Values estimated by a neural network for possibly hypothetical materials (not calculations)

We ran ML-r2SCAN with HSE06's shift on InGeTeS glass (atomic ratio In:Ge:Te:S = 6:9:77:8) (remark: a learned potential made the glass; this method failed a lab check) and found that its predicted Tauc gap is 0.62 eV. When a stack of two TaSe2Cl2 monolayers is calculated with ML-r2SCAN+rVV10 (remark: this method failed a lab check), the work of separation is 0.234 J/m². We ran ML-HSE06 + SOC on an In0.625Al0.375As0.875P0.125/Al0.8125Ga0.1875Sb heterostructure, pseudomorphic on In0.3125Ga0.6875Sb(001) (remark: this method failed a lab check) and found that its hole barrier from the first layer into the second is -0.23 eV. We ran ML-r2SCAN on Fe2Co3Si10 (iron cobalt silicide) (C2/m, no. 12) and found that its shear modulus is 98 GPa. When C13H11ClF3NO2 (C2, no. 5) is calculated with ML-r2SCAN+rVV10 (remark: without LO-TO splitting), the highest zone-center phonon frequency is 3200 cm⁻¹. We ran ML-r2SCAN+rVV10 on ML HfSe2 contacted by Ni(111) and found that its unrelaxed work of separation is 1.13 J/m². When TeSe glass (atomic ratio Te:Se = 58:42) is calculated with ML-r2SCAN with HSE06's shift (remark: a learned potential made the glass; this method failed a lab check), the predicted Tauc gap is 0.63 eV. We ran ML-r2SCAN on As2BaO8Zr (P-3, no. 147) (remark: without LO-TO splitting) and found that its highest zone-center phonon frequency is 957 cm⁻¹.